{"compound": "Hf3AlH6IrSe6", "space_group": "Pmm2", "system": "selenium-site fluorine (F_Se)", "method": "ML-r2SCAN with HSE06 band edges", "remark": "further charges may be stable", "ε(1−/0) − E_v [eV]": 1.59}
{"compound": "LaY7O12", "space_group": "C2/c", "system": "In on La's site", "method": "ML-hybrid DFT (HSE06)", "remark": "further charges may be stable", "ε(1−/0) − E_v [eV]": 4.64}
{"compound": "Pr(HCO2)3", "space_group": "R3m", "method": "ML-DFT (r2SCAN)", "shear modulus [GPa]": 31.5}
{"compound": "Mg8PtZn2", "space_group": "Cmme", "method": "ML-DFT (r2SCAN)", "ρ(300 K) [μΩ·cm]": 11.1}